ML estimates for materials that may not exist (not first-principles results):

ML-r²SCAN+rVV10 run on monoclinic Y4SiGeAsN in P2_1/m finished: first (lowest) plasmon energy = 15.1 eV
ML-r²SCAN+rVV10 run on tetragonal SnIr2S5 in P4_2mc finished: magnetic polarization J = 0.006 T
ML-r2SCAN run on tetragonal Ti6CdCuC2N in P4/mmm finished: first (lowest) plasmon energy = 14.0 eV
ML-r2SCAN run on rhombohedral Zr3Pd2Al7 in R-3m finished: r.m.s. Fermi speed = 4.57 ×10⁵ m/s